# Surrogate-model predictions

PbGe4O9 (Cccm) by ML-r2SCAN -> formation energy per atom -1.73 eV/atom
Cs2Zn5HgBi2Te10 (P-1) by ML-r2SCAN+rVV10 -> formation energy per atom -0.55 eV/atom
La6AuN (R-3) by ML-r2SCAN -> formation energy per atom -0.55 eV/atom
tetragonal RhBiGa2SrBa3 (I4/mmm) by ML-r2SCAN+rVV10 -> formation energy per atom -0.70 eV/atom